# A fitted model's guesses for materials that may not exist

Tb2Pt2O5S2 (I4/mmm), O vacancy defect
functional: ML-DD-RSH-CAM
remark: further charges may be stable; 4f levels left out
transition level above valence band (+1/0): 0.63 eV

Ag4ZnSi2S7 (Cc), Zn-on-Si antisite defect
functional: ML-HSE
remark: further charges may be stable
transition level above valence band (+1/0): 0.12 eV

Y2O2Te (yttrium oxytelluride) (I4/mmm), F substituting for O
functional: ML-r2SCAN with HSE06 band edges
remark: further charges may be stable
transition level above valence band (+1/0): 1.56 eV

Sr2Mg3F10 (C2/m), Zn interstitial
functional: ML-r2SCAN with HSE06 band edges
remark: further charges may be stable
transition level above valence band (+1/0): 7.03 eV

CaV2O6 (calcium metavanadate) (C2/m), Fe substituting for Ca
functional: ML-r2SCAN with HSE06 band edges
remark: further charges may be stable
transition level above valence band (+1/0): 2.68 eV

Ca3Mg2Ag2As4 (P-3m1), Sc on Mg's site
functional: ML-HSE
remark: further charges may be stable
transition level above valence band (+1/0): 0.76 eV

TlTaS3 (Pnma), W substituting for Ta
functional: ML-r2SCAN with HSE06 band edges
remark: further charges may be stable
transition level above valence band (+1/0): 0.70 eV

Cd3Se2S (Cc), In substituting for Cd
functional: ML-r2SCAN+rVV10 with HSE06 band edges
remark: further charges may be stable
transition level above valence band (+1/0): 1.67 eV

ZnRh2Se4 (Fd-3m), Al on Zn's site
functional: ML-HSE
remark: further charges may be stable
transition level above valence band (+1/0): 1.25 eV

Pb2HfTiO6 (P4mm), H interstitial
functional: ML-HSE
remark: further charges may be stable
transition level above valence band (+1/0): 2.91 eV

Zr4Mo7SeO32 (P1), Re substituting for Mo
functional: ML-HSE
remark: further charges may be stable
transition level above valence band (+1/0): 2.87 eV

RbPt2S3 (R-3m), F substituting for S
functional: ML-DD-RSH-CAM
remark: further charges may be stable
transition level above valence band (+1/0): 1.14 eV

Ag3NbSe2S2 (Amm2), S vacancy defect
functional: ML-r2SCAN with HSE06 band edges
remark: further charges may be stable
transition level above valence band (+1/0): 0.01 eV

PrBS3 (Pna21), S vacancy defect
functional: ML-r2SCAN with HSE06 band edges
remark: further charges may be stable; 4f levels left out
transition level above valence band (+1/0): 2.16 eV

BiMgVO5 (P21/c), Co substituting for Mg
functional: ML-HSE
remark: further charges may be stable
transition level above valence band (+1/0): 1.50 eV

In2RuO5 (P-1), Hf substituting for In
functional: ML-HSE
remark: further charges may be stable
transition level above valence band (+1/0): 1.55 eV